Within ML-r2SCAN+rVV10, the (101) surface of Cu2GaAlTe4 (I-42m) (from the bulk band edges) is found to have an ionization potential of 4.9 eV.